compound	functional	energy per unit area to separate the interface into unrelaxed slabs [J/m^2]
monolayer SnSe2 on Ga(010)	ML-r2SCAN+rVV10	4.60